* cubic antiperovskite Li3OCl: ML-r2SCAN with spin–orbit coupling conduction band spin-splitting energy 0.0 meV
* AgPt5La6 in Immm, no. 71: ML-r2SCAN N(E_F) 0.73 per eV per atom
* P21/m Nb2Se3(10-1) on Pm-3m Sr3SnO(110), fit 2: ML-r2SCAN+rVV10 work function of the film minus that of the substrate 2.80 eV
* Mg4PdTe2S in P2/m, no. 10: ML-r2SCAN optical dielectric constant (imaginary part, 633 nm) 6.6